ML estimates for materials that may not exist (not simulated directly):

With ML-r2SCAN, quasi-harmonic to first order, we obtain for Hf₈Mg₂H₅N₅ [Imm2, no. 44] a mean linear thermal expansion coefficient at 300 K from r2SCAN of 7.4 ×10⁻⁶ K⁻¹.
Calculations on Li₃MnNbB₇ [I4cm, no. 108] with ML-DFT (r2SCAN) yield an average linear thermal expansion coefficient at 300 K of 11.6 ×10⁻⁶ K⁻¹.
Calculations on Ba₄Dy₂NiAl₂O₁₁ [C2/m, no. 12] with ML-r2SCAN, quasi-harmonic to first order yield a mean linear thermal expansion coefficient at 300 K from r2SCAN of 10.6 ×10⁻⁶ K⁻¹.
With ML-r2SCAN, quasi-harmonic to first order, we obtain for Lu₂PtGe [P2₁/m, no. 11] a mean linear thermal expansion coefficient at 300 K from r2SCAN of 10.4 ×10⁻⁶ K⁻¹.
Calculations on V₃C [Pmmn, no. 59] with ML-r2SCAN, quasi-harmonic to first order yield a mean linear thermal expansion coefficient at 300 K from r2SCAN of 5.5 ×10⁻⁶ K⁻¹.
Calculations on Ni₉Ge₃Te₄Se₂ [P6₃/mmc, no. 194] with ML-r2SCAN+rVV10 yield an average linear thermal expansion coefficient at 300 K of 13.0 ×10⁻⁶ K⁻¹.
With ML-DFT (r2SCAN), we obtain for fluorite-type radium fluoride an average linear thermal expansion coefficient at 300 K of 17.7 ×10⁻⁶ K⁻¹.
Calculations on Al₃V₁₂B₄Mo₆ [P4/mmm, no. 123] with ML-r2SCAN, quasi-harmonic to first order yield a mean linear thermal expansion coefficient at 300 K from r2SCAN of 6.5 ×10⁻⁶ K⁻¹.
Calculations on chromium(II) sulfide [P6₃/mmc, no. 194] with ML-DFT (r2SCAN) yield an average linear thermal expansion coefficient at 300 K of 14.8 ×10⁻⁶ K⁻¹.
Calculations on Ca₂BeSeS₂ [Cmc2₁, no. 36] with ML-r2SCAN+rVV10, quasi-harmonic to first order yield a mean linear thermal expansion coefficient at 300 K from r2SCAN of 12.4 ×10⁻⁶ K⁻¹.
With ML-r2SCAN, quasi-harmonic to first order, we obtain for BaZr₂Sc₂CO₆ [C2/m, no. 12] a mean linear thermal expansion coefficient at 300 K from r2SCAN of 8.3 ×10⁻⁶ K⁻¹.
Calculations on Ir₉Cu₂Au [P4/mmm, no. 123] with ML-DFT (r2SCAN) yield an average linear thermal expansion coefficient at 300 K of 8.4 ×10⁻⁶ K⁻¹.